Estimated by a model fitted to DFT

Crystal & Method & Remark & Work of separation (WoS) [J m⁻²] \\
\hline
cubic ZrMo$_2$(100) with an orthorhombic Cr$_3$C$_2$(001) overlayer & surrogate r²SCAN+rVV10 & - & 5.27 \\
orthorhombic Ta$_3$I$_7$(001) with a cubic HfC(100) overlayer & surrogate r²SCAN+rVV10 & this method failed a lab check: work of separation & 0.4 \\
monoclinic LuNbO$_4$(110) with an orthorhombic Ag$_2$GeS$_3$(100) overlayer & surrogate r²SCAN+rVV10 & - & 0.62 \\
P-3m1 Ni2In3(10-10) on Fd-3m LuIr2(111) & surrogate r²SCAN+rVV10 & - & 3.46 \\
P63/mmc Zn(10-10) on Pm-3m NbRh3(100) & surrogate r²SCAN+rVV10 & - & 3.89 \\
scheelite-type ZrGeO$_4$(001) with a tetragonal Sr$_4$As$_2$O(001) overlayer & surrogate r²SCAN+rVV10 & - & 0.99 \\
fergusonite PrNbO$_4$(22-1) with an orthorhombic BaCl$_2$(001) overlayer & surrogate r²SCAN+rVV10 & - & 0.8 \\
orthorhombic Nb$_2$B$_3$(010) with a trigonal PtSe$_2$(0001) overlayer & surrogate r²SCAN+rVV10 & - & 2.11 \\
hexagonal Co(0001) with a 1T-PdTe$_2$(0001) overlayer & surrogate r²SCAN+rVV10 & - & 2 \\
tetragonal MgF$_2$(101) with a cubic HfO$_2$(111) overlayer & surrogate r²SCAN+rVV10 & - & 1 \\
orthorhombic AlGaN$_2$(010) [wurtzite (10-10)] with a tetragonal CoPt(001) overlayer & surrogate r²SCAN+rVV10 & this method failed a lab check: work of separation & 2.75 \\
marcasite-type NiSb$_2$(101) with a body-centered tetragonal In(001) overlayer & surrogate r²SCAN+rVV10 & - & 1.24 \\